# Estimates from a network trained on simulations for real and hypothetical materials (not calculations)

Task: estimate the ML-r2SCAN result for monoclinic Ag8Au2Sn (space group C2/m).
Answer: mean interband ε2 from 800 to 2500 nm 43.1

Q: What does ML-r2SCAN give for monoclinic Ba3Pd4Ni2 (space group C2/m)?
A: The mean interband ε2 from 800 to 2500 nm is 24.5.

Q: What does ML-r2SCAN give for La4TiIn (space group C2/m)?
A: The mean interband ε2 from 800 to 2500 nm is 55.5.

Task: estimate the ML-r2SCAN result for orthorhombic Ga2Hf3Be (space group Pnma).
Answer: mean interband ε2 from 800 to 2500 nm 29.9

Q: What does ML-r2SCAN give for monoclinic TbScAgGa3 (space group Cm)?
A: The mean interband ε2 from 800 to 2500 nm is 32.7.

Task: estimate the ML-r2SCAN result for orthorhombic HfRh2 (space group Cmmm).
Answer: mean interband ε2 from 800 to 2500 nm 34.5

Task: estimate the ML-r2SCAN result for orthorhombic Y4GaSiN (space group Cmcm).
Answer: mean interband ε2 from 800 to 2500 nm 24.4

Task: estimate the ML-r2SCAN+rVV10 result for monoclinic La6SbMg2Te3 (space group C2/m).
Answer: mean interband ε2 from 800 to 2500 nm 23.2

Task: estimate the ML-r2SCAN result for cubic PdIrGe (space group F-43m).
Answer: mean interband ε2 from 800 to 2500 nm 20.4

Task: estimate the ML-r2SCAN result for orthorhombic Nb5Pt3 (space group Cmmm).
Answer: mean interband ε2 from 800 to 2500 nm 63.8

Task: estimate the ML-r2SCAN result for tetragonal Ni4FePd3 (space group P4/mmm).
Answer: mean interband ε2 from 800 to 2500 nm 44.4

Q: What does ML-r2SCAN give for monoclinic Y6GaS5 (space group C2/m)?
A: The mean interband ε2 from 800 to 2500 nm is 9.8.

Q: What does ML-r2SCAN give for LaNiCoSnSb (space group P4/nmm)?
A: The mean interband ε2 from 800 to 2500 nm is 24.4.

Q: What does ML-r2SCAN give for tetragonal LaAgIr2Ga (space group I-4m2)?
A: The mean interband ε2 from 800 to 2500 nm is 35.3.

Task: estimate the ML-r2SCAN result for Tm2Mg4VMo2 (space group P-6m2).
Answer: mean interband ε2 from 800 to 2500 nm 47.4

Task: estimate the ML-r2SCAN result for tetragonal Zn3AgIn2 (space group P4/mmm).
Answer: mean interband ε2 from 800 to 2500 nm 61.1

Task: estimate the ML-r2SCAN result for orthorhombic LuMn2Si4Mo10 (space group Pmmm).
Answer: mean interband ε2 from 800 to 2500 nm 55.1

Task: estimate the ML-r2SCAN result for LuZr2NbCu2Mo2 (space group F-43m).
Answer: mean interband ε2 from 800 to 2500 nm 57.2

Task: estimate the ML-r2SCAN result for tetragonal Y5Pd4 (space group I4/mmm).
Answer: mean interband ε2 from 800 to 2500 nm 35.0

Task: estimate the ML-r2SCAN result for rhombohedral VCr8Pa4 (space group R-3m).
Answer: mean interband ε2 from 800 to 2500 nm 58.6

Task: estimate the ML-r2SCAN result for Ba4Sr6In5Ir20Pd15 (space group P1).
Answer: mean interband ε2 from 800 to 2500 nm 39.8

Q: What does ML-r2SCAN give for IrPtSi (space group P4/nmm)?
A: The mean interband ε2 from 800 to 2500 nm is 20.6.

Task: estimate the ML-r2SCAN result for tetragonal Ca2Pt3Al4Ge (space group P-4m2).
Answer: mean interband ε2 from 800 to 2500 nm 40.6

Q: What does ML-r2SCAN give for orthorhombic ScMgRuGa2 (space group Imm2)?
A: The mean interband ε2 from 800 to 2500 nm is 33.0.

Q: What does ML-r2SCAN give for tetragonal La2Ru3PtGe4 (space group P-4m2)?
A: The mean interband ε2 from 800 to 2500 nm is 23.7.

Q: What does ML-r2SCAN give for orthorhombic HfMgMo (space group Amm2)?
A: The mean interband ε2 from 800 to 2500 nm is 47.6.

Q: What does ML-r2SCAN give for Ba2Mg17 (space group Cm)?
A: The mean interband ε2 from 800 to 2500 nm is 62.1.

Q: What does ML-r2SCAN give for monoclinic TiPtZn2 (space group P2_1/m)?
A: The mean interband ε2 from 800 to 2500 nm is 37.5.

Task: estimate the ML-r2SCAN result for orthorhombic La3YCu4 (space group Pmm2).
Answer: mean interband ε2 from 800 to 2500 nm 47.1

Task: estimate the ML-r2SCAN result for tetragonal Co2ScSn (space group I4/m).
Answer: mean interband ε2 from 800 to 2500 nm 15.6

Task: estimate the ML-r2SCAN result for tetragonal Sr2Co3IrGe4 (space group P-4m2).
Answer: mean interband ε2 from 800 to 2500 nm 27.0

Q: What does ML-r2SCAN give for hexagonal Ta5Si3B (space group P6_3/mcm)?
A: The mean interband ε2 from 800 to 2500 nm is 45.6.